Wherever a method is named below, the value is a machine-learned estimate of what it would give, not a calculation or measurement. Some random noise has been added.

The estimated DFT (r2SCAN) result for the dopant segregation energy of gallium on a host lattice site at the interface of Si(110) with an overlayer of Al (remark: an idealized interface) is -0.5 eV.
If you need the segregation energy per atom (most stable interface position minus a position inside the semiconductor) for the Sc_i defect placed at the amorphous Al0.6Si0.4O1.7-on-Si(100) interface (remark: an idealized interface; a learned potential made the glass), estimated DFT (r2SCAN) gives -2.3 eV.
Applied to the Cl_i defect at the Si(100) face beneath a layer of ScPd2Ga (relaxed from COD 1523491) (remark: an idealized interface), estimated DFT (r2SCAN) gives the best-site segregation energy (interface minus semiconductor interior) as -3.15 eV.
Within estimated DFT (r2SCAN), the interfacial segregation energy for the hydrogen interstitial at the interface of SiGe(110) with an overlayer of AuGa (remark: an idealized interface) comes to about -1.8 eV.
For the Mn_i defect at the boundary between Si(110) and a film of Cu3Se2 (remark: an idealized interface), we find the estimated DFT (r2SCAN) segregation energy (best interface site versus semiconductor bulk, negative values favour pile-up) to be about -1.0 eV.
As for the As_Si substitutional defect at the plane of contact between Nb3Ge and Si(100) (remark: an idealized interface), the segregation energy with estimated DFT (r2SCAN) comes out at -0.6 eV.
[estimated DFT (r2SCAN)] The minimum segregation energy (interface minus semiconductor interior, at the most favourable site) for the N_i defect at the plane of contact between Zr3Si2 and Ge(111) (remark: an idealized interface) is about -3.6 eV.
For reference, the estimated DFT (r2SCAN) solute segregation energy (energy with the dopant at its preferred interface site less that with it in the semiconductor) for germanium on a host lattice site at an interface site in the Hf3Si2 (U3Si2 type)/Si(100) stack (remark: an idealized interface) is 0.04 eV.
Within estimated DFT (r2SCAN), the interface segregation energy (referenced to the dopant inside the semiconductor, negative if the best interface site attracts it) for the Zn_Si substitutional defect at the interface of amorphous SiO1.22N0.52 on SiGe(100) (remark: an idealized interface; a learned potential made the glass) comes to -0.5 eV.
Checked the estimated DFT (r2SCAN) interface segregation energy (referenced to the dopant inside the semiconductor, negative if the best interface site attracts it) for ZrOs on Si(100) with an interstitial niobium atom at the interface (remark: an idealized interface) and got -2.06 eV.
Evaluating the solute segregation energy (energy with the dopant at its preferred interface site less that with it in the semiconductor) for the cobalt interstitial at the plane of contact between NiSi2 and SiGe(100) (remark: an idealized interface) with estimated DFT (r2SCAN) gives -2.24 eV.
According to estimated DFT (r2SCAN), the segregation energy (dopant energy at the best interface site minus that inside the semiconductor) for the indium-on-Si substitution at an interface site in the Ca/Si(111) stack (remark: an idealized interface) equals -0.99 eV.
Here the segregation energy (dopant energy at the best interface site minus that inside the semiconductor) for the HfGe/Ge(110) heterointerface hosting gallium occupying one Ge site (remark: an idealized interface) is given by estimated DFT (r2SCAN) as -0.19 eV.
The short answer is that the estimated DFT (r2SCAN) best-site segregation energy for an interstitial niobium atom at the buried interface of NiZn-covered Si(100) (remark: an idealized interface) is -1.82 eV.
